Surrogate-model predictions

monoclinic barium bismuthate (10-1) covered by hexagonal zinc(0001) / ML-predicted r²SCAN+rVV10 (remark: this method failed a lab check: work of separation) / ideal work of separation (W_sep) 1.6 J m-2
R-3m RbSmS2(10-14) on R-3 MgTiO3(01-12) / ML-predicted r²SCAN+rVV10 / ideal work of separation (W_sep) 0.7 J m-2
tetragonal SmSF(001) covered by cubic Pd3Sn(100) / ML-predicted r²SCAN+rVV10 (remark: this method failed a lab check: work of separation) / ideal work of separation (W_sep) 1.8 J m-2
hexagonal cadmium sulfide (10-10) covered by tetragonal Ta3B2(110) / ML-predicted r²SCAN+rVV10 (remark: this method failed a lab check: work of separation) / ideal work of separation (W_sep) 2.3 J m-2
M-LiTa3O8(010) covered by cubic zirconium dodecaboride (111) / ML-predicted r²SCAN+rVV10 (remark: this method failed a lab check: work of separation) / ideal work of separation (W_sep) 2 J m-2
hexagonal zinc sulfide (10-10) [4H polytype] covered by cubic lanthanum(100) / ML-predicted r²SCAN+rVV10 (remark: this method failed a lab check: work of separation) / ideal work of separation (W_sep) 2.1 J m-2
fcc actinium(111) covered by cubic HfW2(111) / ML-predicted r²SCAN+rVV10 / ideal work of separation (W_sep) 3.1 J m-2
perovskite NdRhO3(100) covered by monoclinic lanthanum tantalate (100) / ML-predicted r²SCAN+rVV10 / ideal work of separation (W_sep) 1.6 J m-2
trigonal lanthanum oxide (0001) covered by rhombohedral KErS2(0001) / ML-predicted r²SCAN+rVV10 / ideal work of separation (W_sep) 0.3 J m-2
cubic scandium trialuminide (100) covered by D8m pentavanadium trisilicide (100) / ML-predicted r²SCAN+rVV10 / ideal work of separation (W_sep) 3.5 J m-2
P-62m TaN(10-10) on Pm-3m Ni3Si(100) / ML-predicted r²SCAN+rVV10 / ideal work of separation (W_sep) 4.6 J m-2
hexagonal scandium oxysulfide (0001) covered by trigonal SrMg2N2(0001) / ML-predicted r²SCAN+rVV10 / ideal work of separation (W_sep) 1.7 J m-2
rhombohedral Ti8C5(01-12) covered by rutile iridium oxide (110) / ML-predicted r²SCAN+rVV10 / ideal work of separation (W_sep) 5.2 J m-2
NaCl-type holmium monosulfide (100) covered by cubic yttrium dodecaboride (100) / ML-predicted r²SCAN+rVV10 / ideal work of separation (W_sep) 2.2 J m-2
tetragonal barium titanate (210) covered by zircon-type tantalum borate (110) / ML-predicted r²SCAN+rVV10 / ideal work of separation (W_sep) 1.3 J m-2
tetragonal potassium azide (100) covered by bcc sodium(111) / ML-predicted r²SCAN+rVV10 (remark: this method failed a lab check: work of separation) / ideal work of separation (W_sep) 0.3 J m-2